a-B0.8Mg0.2O1.4 gate dielectric on GaN by ML-r2SCAN with hybrid band edges (remark: a learned potential made the glass; this method failed a lab check) => electron barrier height 4.16 eV
a-Mg0.7Ga0.3O1.15 gate dielectric on GaN by ML-r2SCAN with hybrid band edges (remark: a learned potential made the glass; this method failed a lab check) => electron barrier height 0.67 eV
amorphous Sc0.6Ba0.4O0.79N0.34 on 4H-SiC by ML-r2SCAN with hybrid band edges (remark: a learned potential made the glass; this method failed a lab check) => electron barrier height 0.00 eV
a-Sr0.8La0.2O1.1 gate dielectric on 4H-SiC by ML-r2SCAN with hybrid band edges (remark: a learned potential made the glass; this method failed a lab check) => electron barrier height -0.64 eV
a-B2Ba2O5 gate dielectric on WSe2 monolayer by ML-r2SCAN with hybrid band edges (remark: a learned potential made the glass; this method failed a lab check) => electron barrier height 2.97 eV
a-Zr0.6Al0.4O1.8 gate dielectric on GaN by ML-r2SCAN with hybrid band edges (remark: a learned potential made the glass; this method failed a lab check) => electron barrier height 1.79 eV
a-Hf0.7Ta0.3O2.15 gate dielectric on Si by ML-r2SCAN with hybrid band edges (remark: a learned potential made the glass; this method failed a lab check) => electron barrier height 1.12 eV
a-Sc0.9Nd0.1O1.29N0.14 gate dielectric on 4H-SiC by ML-r2SCAN with hybrid band edges (remark: a learned potential made the glass; this method failed a lab check; 4f levels left out) => electron barrier height 0.37 eV
a-Ba0.6Ta0.4O1.6 gate dielectric on 4H-SiC by ML-r2SCAN with hybrid band edges (remark: a learned potential made the glass; this method failed a lab check) => electron barrier height 0.21 eV
a-In0.6Sc0.4O1.5 gate dielectric on GaN by ML-r2SCAN with hybrid band edges (remark: a learned potential made the glass; this method failed a lab check) => electron barrier height -0.66 eV
a-In0.9Si0.1O0.94N0.4 gate dielectric on GaN by ML-r2SCAN with hybrid band edges (remark: a learned potential made the glass; this method failed a lab check) => electron barrier height -1.29 eV
a-Zr0.9Y0.1O1.95 gate dielectric on InSb by ML-r2SCAN with hybrid band edges (remark: a learned potential made the glass; this method failed a lab check) => electron barrier height 2.74 eV